Machine-learning estimates, not calculations

{"compound": "Fm-3m Pt (100) on top of P4_2/nmc ZrO2 (100)", "method": "ML-estimated r2SCAN+rVV10", "remark": "this method failed a lab check: work of separation", "work of separation (WoS) [J m⁻²]": 1.51}
{"compound": "F-43m ZnTe (110) on top of I-42d AgGaSe2 (101)", "method": "ML-estimated r2SCAN+rVV10", "work of separation (WoS) [J m⁻²]": 0.28}
{"compound": "I-42d AgAlTe2 (101) on top of F-43m AlAs (110)", "method": "ML-estimated r2SCAN+rVV10", "work of separation (WoS) [J m⁻²]": 0.55}
{"compound": "Fm-3m Al(111) on P6/mmm ScB2(11-20)", "method": "ML-estimated r2SCAN+rVV10", "work of separation (WoS) [J m⁻²]": 3.05}
{"compound": "Pm-3m Ni3Ge (110) on top of P4_32_12 ZnP2 (001)", "method": "ML-estimated r2SCAN+rVV10", "remark": "this method failed a lab check: work of separation", "work of separation (WoS) [J m⁻²]": 2.83}
{"compound": "P63cm GdInO3(10-10) on Fm-3m BaS(100)", "method": "ML-estimated r2SCAN+rVV10", "work of separation (WoS) [J m⁻²]": 1.38}
{"compound": "Pm-3m TbMg(110) on P21/m ZrTe3(10-1)", "method": "ML-estimated r2SCAN+rVV10", "work of separation (WoS) [J m⁻²]": 1.93}
{"compound": "P-3m1 ZrTe2 (0001) on top of R-3m RbYS2 (0001)", "method": "ML-estimated r2SCAN+rVV10", "remark": "this method failed a lab check: work of separation", "work of separation (WoS) [J m⁻²]": 0.33}
{"compound": "P6/mmm TaB2 (10-12) on top of P6/mmm YCu5 (10-10)", "method": "ML-estimated r2SCAN+rVV10", "work of separation (WoS) [J m⁻²]": 3.26}
{"compound": "Pm-3m Pd3Sn (111) on top of R32 Ni3S2 (10-11)", "method": "ML-estimated r2SCAN+rVV10", "work of separation (WoS) [J m⁻²]": 1.68}
{"compound": "P3_121 BaZnO2 (01-12) on top of Pm-3m TlBr (110)", "method": "ML-estimated r2SCAN+rVV10", "work of separation (WoS) [J m⁻²]": 0.84}
{"compound": "Pm-3m TaIr3 (100) on top of R-3m NaTmS2 (10-14)", "method": "ML-estimated r2SCAN+rVV10", "remark": "this method failed a lab check: work of separation", "work of separation (WoS) [J m⁻²]": 2.33}
{"compound": "rutile-type IrO2 (110) with a Ni (001) overlayer", "method": "ML-estimated r2SCAN+rVV10", "remark": "this method has passed no lab check, and failed one on pairs that react", "interfacial cleavage energy [J m⁻²]": 3.15}
{"compound": "Fd-3m NdMg2 (111) on top of P6_3/mmc Co (0001)", "method": "ML-estimated r2SCAN+rVV10", "work of separation (WoS) [J m⁻²]": 2.98}
{"compound": "P4/nmm BiOI (001) on top of Cmc2_1 Ca3Ti2O7 (100)", "method": "ML-estimated r2SCAN+rVV10", "work of separation (WoS) [J m⁻²]": 0.37}
{"compound": "R3m NiS (02-21) on top of Pbcn Mo2C (010)", "method": "ML-estimated r2SCAN+rVV10", "work of separation (WoS) [J m⁻²]": 3.08}